Estimated by a model fitted to DFT

Q: What does ML-r²SCAN+rVV10 give for I41/amd LuPO4(100) with a P-62m Pt2Ge(10-10) overlayer (remark: this method failed a lab check: work of separation)?
A: The interface separation energy is 0.6 J m⁻².

Q: What does ML-r²SCAN+rVV10 give for Cmcm YSi(111) with an I4/mmm Pt2Si(101) overlayer?
A: The interface separation energy is 2.9 J m⁻².

Q: What does ML-r²SCAN+rVV10 give for P2/c MgWO4(010) with a P-4m2 HgCdTe2(100) [zincblende (110)] overlayer?
A: The interface separation energy is 0.2 J m⁻².

Task: estimate the ML-r²SCAN+rVV10 result for P63/mcm Ti5Si3(10-10) with a P6/mmm TiB2(10-11) overlayer.
Answer: interface separation energy 4.4 J m⁻²

Q: What does ML-r²SCAN+rVV10 give for P4/nmm PrOCl(001) with an Amm2 KNbO3(100) overlayer?
A: The interface separation energy is 0.3 J m⁻².

Task: estimate the ML-r²SCAN+rVV10 result for R-3m PtCoO2(0001) on Cmcm NiB(110).
Answer: interface separation energy 4.8 J m⁻²

Q: What does ML-r²SCAN+rVV10 give for TiN(001) on SrO-ended SrTiO3(001) (cubic perovskite structure) (remark: this method failed a lab check: a work of adhesion's change between two substrates)?
A: The work of interfacial separation per unit area is 0.8 J m⁻².

Task: estimate the ML-r²SCAN+rVV10 result for R-3c Ga2O3(0001) with a F-43m AlSb(111)A overlayer.
Answer: interface separation energy 1.2 J m⁻²

Q: What does ML-r²SCAN+rVV10 give for I41/amd YPO4(110) with a Pnma TiB(101) overlayer (remark: this method failed a lab check: work of separation)?
A: The interface separation energy is 1.6 J m⁻².

Q: What does ML-r²SCAN+rVV10 give for Pnnm RuAs2(010) with a P-3m1 PtTe2(0001) overlayer (remark: this method failed a lab check: work of separation)?
A: The interface separation energy is 0.6 J m⁻².

Task: estimate the ML-r²SCAN+rVV10 result for W(110) on top of NiGe(111) (remark: this method has passed no lab check, and failed one on pairs that react).
Answer: work of interfacial separation per unit area 4.2 J m⁻²

Q: What does ML-r²SCAN+rVV10 give for F-43m ZnSe(110) on P41212 SiO2(100)?
A: The interface separation energy is 1.3 J m⁻².